Estimates, from a fitted model

ML-estimated shear modulus [GPa]:
La2Bi2Zr3O12 [Fmm2] | 62
NaP4N7 | 81
MgCd2 | 18.9
ZrTiCu0.95Zn0.05O5 [No. 19] | 64
LaSiNi4 | 55
ZrTaFe | 60
Bi2Ru2S7 [No. 227] | 37.3
Sn3P2 | 35.0
MnAlPd2 | 42.0
SiSO4 | 25.7
CuBeScSe3 | 31.8
Li2Pr2Mg3Ti6O19 | 84
TiGa0.44Si1.56 | 103
CaBi2C2 [I4/mcm] | 28.4
YSeClO3 | 19.5
NiAs1.7Cr0.3O4 | 30.9
Fe0.98Ni0.02 | 78
K8Fe2O7 | 14.2
SnGa | 25.7
Fe4GaGd | 60
Bi0.96Sb0.04 | 12.9
ZrMoCu | 64
MgP2 | 24.9
Cu3Ge2 | 45.1